crystal  theory  E<sub>c</sub> − E<sub>F</sub> at the interface [eV]
Ir(001) on WO3(010) (monoclinic tungsten trioxide structure)  ML-r²SCAN+rVV10 with HSE06 band edges  0.05